| Crystal | Space group | Method | Remark | Result |
|---|---|---|---|---|
| Cmcm NbB(010) on Cmcm SnSe(010) | - | ML-r²SCAN+rVV10 with HSE06 band edges | this method failed a lab check | n-type barrier height -0.08 eV |
| orthorhombic Sr₅Se₄O | Cmc2₁ | ML-HSEsol | - | estimated electronic band gap 3.14 eV |